Estimated by a model fitted to DFT

{"compound": "CuAu (110) [P4/mmm] on Nb₃B₂ (100) [P4/mbm]", "method": "ML-estimated r2SCAN+rVV10", "work of separation per unit area [J m-2]": 3.5}
{"compound": "AlB₂ (0001) [P6/mmm] on MgPd (111) [Pm3̄m]", "method": "ML-estimated r2SCAN+rVV10", "work of separation per unit area [J m-2]": 3}
{"compound": "R-3m KTbS2(0001) on Fdd2 Ag2O3(110)", "method": "ML-estimated r2SCAN+rVV10", "work of separation per unit area [J m-2]": 0.95}
{"compound": "CdSe (0001)A [P6₃mc] on GaSb (111)A [F4̄3m]", "method": "ML-estimated r2SCAN+rVV10", "work of separation per unit area [J m-2]": 0.9}